| Formula | Symmetry | Functional | Result |
|---|---|---|---|
| GdRbTe2 | #166 | ML-r²SCAN+rVV10 shifted to the HSE06 gap | birefringence at a wavelength of 589 nm 0.32 |
| LaGeBi | #63 | ML-r²SCAN+rVV10 | CIE 1976 lightness 74.7 |
| VCu2PrSr2O7 | #46 | ML-r²SCAN | VB1–VB2 splitting in the spin channel of the VBM 0.003 eV |
| W3PtNiCaO14 | #14 | ML-r²SCAN | E(VB) − E(VB−1) 0.002 eV |